monoclinic La₄NiPt₂Zn₁₂ (C2/m)
functional: ML-r2SCAN
intraband plasma frequency: 3.2 eV

monoclinic AtIO₄V₂ (C2/m)
functional: ML-r2SCAN+U
intraband plasma frequency: 3.1 eV

orthorhombic AgIn₂Zr₅ (Pbam)
functional: ML-r2SCAN
intraband plasma frequency: 2.6 eV

tetragonal Pd₅ScSi (P4/mmm)
functional: ML-r2SCAN
plasma energy ħω_p (r2SCAN): 4.1 eV

Ge4Ir8As7 (P21/m)
functional: ML-r2SCAN
intraband plasma frequency: 2.5 eV

monoclinic Ga₆In₄Mg₂Sn₃Zn₃ (C2/c)
functional: ML-r2SCAN
intraband plasma frequency: 5.1 eV

BaSr2Ca3 (P4/mmm)
functional: ML-r2SCAN
intraband plasma frequency: 2.5 eV

monoclinic Ga₅₄La₂PdSc₇Zn₇ (P2/m)
functional: ML-r2SCAN
intraband plasma frequency: 3.8 eV

monoclinic HfSi₂Zn (C2)
functional: ML-r2SCAN
intraband plasma frequency: 3.8 eV

rhombohedral Ag₉Al₃Fe₃Ni₆V (R3̄)
functional: ML-r2SCAN
intraband plasma frequency: 3.6 eV

cubic Co₈Sn₃Ta₁₆Zr₃ (Fm3̄m)
functional: ML-r2SCAN
intraband plasma frequency: 1.7 eV

tetragonal LaPd₆Zn (P4/mmm)
functional: ML-r2SCAN, from the Fermi surface
average unscreened plasma frequency: 3.8 eV

monoclinic FeIrTe₄ (P2₁/c)
functional: ML-r2SCAN
intraband plasma frequency: 1.8 eV

cubic AuPdSb (F4̄3m)
functional: ML-r2SCAN, from the Fermi surface
average unscreened plasma frequency: 7.4 eV

rhombohedral Bi₂CaZr (R3̄m)
functional: ML-r2SCAN+rVV10
intraband plasma frequency: 2.5 eV

Sc6SbAs2P3 (C2/m)
functional: ML-r2SCAN
intraband plasma frequency: 2.5 eV